Estimated by a model fitted to DFT

compound; theory; remark; work of separation per unit area [J/m²]
FeNi (101)/boron arsenide (111)B interface; estimated r2SCAN+rVV10; this method failed a lab check: work of separation; 2.8